# A fitted model's guesses for possibly hypothetical materials (not first-principles results)

ML-r2SCAN with hybrid band edges gives the Si0.6Ho0.4O1.8/Ge7Sn interface (remark: a learned potential made the glass; this method failed a lab check; 4f levels left out) an electron barrier height of 3.91 eV.

ML-r2SCAN predicts that a (21-31)-oriented surface of La2IrCu3 in No. 166 has a surface energy σ of 0.96 J/m².

ML-r2SCAN gives the a-SiO2/a-HfO2 interface with V–Te oxide interlayer (cation ratio 75:25) (remark: a learned potential made the glass; this method failed a lab check; the HfO2 is largely crystalline) a Vt shift of -0.474 V.

ML-r2SCAN predicts that Sr3InGa2 in P4/mmm has a G-modulus of 21.6 GPa.

ML-r2SCAN with HSE06 band edges gives La4Rh3/6H-SiC (0001) (remark: this method failed a lab check) a Schottky barrier Φn of 0.89 eV.

ML-HSE06 predicts that Sr2Li3Mn4Cd3As7 in No. 131 has a predicted E_gap of 1.12 eV.

ML-HSE06 gives Sm at the Al position in Li2InAlS4 in No. 82 (remark: further charges may be stable; 4f levels left out) an ε(+/0) − Ev of 0.46 eV.

ML-r2SCAN gives a (012)-oriented surface of Li2CeMgSe4 in No. 10 a surface energy σ of 0.39 J/m².

ML-RPBE predicts that a (210)-oriented surface of Nb6AlSb in No. 200 has a ΔE_ads(OH) at the RPBE level of -1.58 eV.

ML-r2SCAN+rVV10 predicts that GaGeTe (2L) (remark: this method failed a lab check) has an energy per unit area required to separate the layers of 0.251 J/m².

ML-r2SCAN with HSE06 band edges gives N at the O position in B6SbAsO12 in No. 2 (optimal growth conditions for forming the defect) (remark: further charges may be stable) a defect formation energy with EF halfway between the VBM and CBM of 2.19 eV.

ML-r2SCAN gives Si0.45Al0.37Sc0.18O1.725 glass (remark: a learned potential made the glass) an energy of formation of -3.11 eV atom⁻¹.